Neural-network predictions for known or invented materials (not first-principles results).

ML-r2SCAN meta-GGA run on monoclinic Na2TeO4 [C2/m] (remark: without LO-TO splitting) finished: ω_max(Γ) = 751 cm^-1
ML-r2SCAN meta-GGA run on monoclinic Al2Ti2UTeO12 [P21] (remark: without LO-TO splitting) finished: ω_max(Γ) = 837 cm^-1
ML-r2SCANh run on MgZnIn4Ge2P8 [P1] (remark: without LO-TO splitting) finished: ω_max(Γ) = 383 cm^-1
ML-r2SCAN+rVV10 run on triclinic Al6Gd2Li2Sr3Te16 [P-1] (remark: without LO-TO splitting) finished: ω_max(Γ) = 388 cm^-1
ML-r2SCANh run on monoclinic ordered Ba0.25Ca0.75TiO3 [Cm] (remark: without LO-TO splitting) finished: ω_max(Γ) = 835 cm^-1
ML-r2SCANh run on orthorhombic MnZrHfO5 [Pbam] (remark: without LO-TO splitting) finished: ω_max(Γ) = 775 cm^-1
ML-r2SCAN+rVV10 run on HfMn3Ge2O9 [P-1] (remark: without LO-TO splitting) finished: ω_max(Γ) = 824 cm^-1
ML-r2SCAN meta-GGA run on hexagonal Sr3N [P6322] (remark: without LO-TO splitting) finished: ω_max(Γ) = 365 cm^-1